{"compound": "a-Ge20S29Se51", "method": "ML-r²SCAN+rVV10", "remark": "a learned potential made the glass", "Young's modulus [GPa]": 12.0}
{"compound": "amorphous Ba0.8Al0.2O1.1 on Si", "method": "ML-r²SCAN with hybrid band edges", "remark": "a learned potential made the glass; this method failed a lab check", "conduction-band offset (Ba0.8Al0.2O1.1 minus Si) [eV]": 1.17}